Estimates, from a fitted model

For each compound: ML-estimated shear modulus G [GPa]; ML-estimated Debye temperature [K]; ML-estimated thermal conductivity [W/(m K)]
MnAlPd2: 42.0 275 40
Pr2Mg5Ge4: 44.3 355 2.2
Ti3C: 74 492 14
TaRuPt2O8: 94 432 11
Sr2CdSb2: 21.4 211 1.0
Ba4Mn3Ge20: 31.7 262 5.4
RbC3Cl4: 4.50 163 1.3
K0.5Sr0.5Fe2As2: 33.0 267 2.6